AuCrWO6 [Pna21] by ML-r2SCAN+U => E<sub>ZPE</sub> 72 meV atom⁻¹
Ba3HgF8 [I4/mmm] by ML-DFT (r2SCAN) => E<sub>ZPE</sub> 33 meV atom⁻¹
NaTiTe<sub>3</sub> [P2<sub>1</sub>/m] by ML-r2SCAN+rVV10 => E<sub>ZPE</sub> 22 meV atom⁻¹
Sr<sub>3</sub>Ca<sub>11</sub>Si<sub>2</sub>Ge<sub>6</sub> [R3m] by ML-DFT (r2SCAN) => E<sub>ZPE</sub> 27 meV atom⁻¹
CuCr2(P2O7)2 [P-1] by ML-DFT (r2SCAN) => E<sub>ZPE</sub> 97 meV atom⁻¹
Nb<sub>4</sub>ZnTe<sub>6</sub>PPd<sub>5</sub> [P4mm] by ML-DFT (r2SCAN) => E<sub>ZPE</sub> 28 meV atom⁻¹
Ca<sub>2</sub>ZnAsN [P2<sub>1</sub>/m] by ML-r2SCAN+rVV10 => E<sub>ZPE</sub> 41 meV atom⁻¹
Ca<sub>3</sub>Mg<sub>3</sub>Al<sub>4</sub>N<sub>8</sub> [Pnna] by ML-DFT (r2SCAN) => E<sub>ZPE</sub> 77 meV atom⁻¹
Sb<sub>2</sub>OSe<sub>2</sub> [C2/m] by ML-r2SCAN+rVV10 => E<sub>ZPE</sub> 33 meV atom⁻¹
Ta<sub>3</sub>Mn<sub>2</sub>GeS<sub>7</sub> [P4/nmm] by ML-DFT (r2SCAN) => E<sub>ZPE</sub> 40 meV atom⁻¹
La<sub>2</sub>SeTeF<sub>2</sub> [P4mm] by ML-DFT (r2SCAN) => E<sub>ZPE</sub> 29 meV atom⁻¹
InGeSe<sub>3</sub> [P-31m] by ML-r2SCAN+rVV10 => E<sub>ZPE</sub> 28 meV atom⁻¹
La<sub>2</sub>NiGeO<sub>6</sub> [R3] by ML-r2SCAN+U => E<sub>ZPE</sub> 60 meV atom⁻¹
BaScSi2S6 [P-31c] by ML-r2SCAN+rVV10 => E<sub>ZPE</sub> 46 meV atom⁻¹
InCrF<sub>4</sub> [C2/m] by ML-r2SCAN+U+rVV10 => E<sub>ZPE</sub> 50 meV atom⁻¹
KSbClF3 [Pbca] by ML-DFT (r2SCAN) => E<sub>ZPE</sub> 37 meV atom⁻¹
Ge<sub>2</sub>MnO<sub>2</sub>Se<sub>2</sub> [Cmc2<sub>1</sub>] by ML-DFT (r2SCAN) => E<sub>ZPE</sub> 42 meV atom⁻¹
Ba<sub>4</sub>SiP<sub>4</sub> [P4<sub>2</sub>/nmc] by ML-r2SCAN+rVV10 => E<sub>ZPE</sub> 30 meV atom⁻¹
ordered Ba<sub>0.75</sub>Ca<sub>0.25</sub>F<sub>2</sub> [I4/mmm] by ML-DFT (r2SCAN) => E<sub>ZPE</sub> 36 meV atom⁻¹
AuNi7Si8 [P-1] by ML-DFT (r2SCAN) => E<sub>ZPE</sub> 46 meV atom⁻¹
Ca<sub>2</sub>ZrTiN<sub>4</sub> [C2/m] by ML-DFT (r2SCAN) => E<sub>ZPE</sub> 64 meV atom⁻¹
CsNaO [I4/mmm] by ML-r2SCAN+rVV10 => E<sub>ZPE</sub> 32 meV atom⁻¹
BaRa<sub>2</sub>Ni<sub>3</sub>Mo<sub>2</sub>Se<sub>4</sub>O<sub>24</sub> [P-1] by ML-r2SCAN+U => E<sub>ZPE</sub> 70 meV atom⁻¹
MnIn<sub>4</sub>SnS<sub>8</sub> [R3m] by ML-DFT (r2SCAN) => E<sub>ZPE</sub> 33 meV atom⁻¹
TiGe [Pnma] by ML-DFT (r2SCAN) => E<sub>ZPE</sub> 39 meV atom⁻¹
Gd<sub>2</sub>Hf<sub>2</sub>SeO<sub>4</sub> [P2<sub>1</sub>3] by ML-DFT (r2SCAN) => E<sub>ZPE</sub> 47 meV atom⁻¹
CsRbTiSe<sub>3</sub> [C2/c] by ML-r2SCAN+rVV10 => E<sub>ZPE</sub> 23 meV atom⁻¹
Ba<sub>3</sub>Te<sub>2</sub>S [P-3m1] by ML-r2SCAN+rVV10 => E<sub>ZPE</sub> 18 meV atom⁻¹
Ca<sub>2</sub>Cu<sub>2</sub>Te<sub>2</sub>S [P-31c] by ML-r2SCAN+rVV10 => E<sub>ZPE</sub> 26 meV atom⁻¹
ZnSO<sub>4</sub> [I4<sub>1</sub>/a] by ML-DFT (r2SCAN) => E<sub>ZPE</sub> 91 meV atom⁻¹
Mg2V2O7 [C2/c] by ML-DFT (r2SCAN) => E<sub>ZPE</sub> 78 meV atom⁻¹
Er<sub>3</sub>MgGaS<sub>7</sub> [P6<sub>3</sub>] by ML-DFT (r2SCAN) => E<sub>ZPE</sub> 38 meV atom⁻¹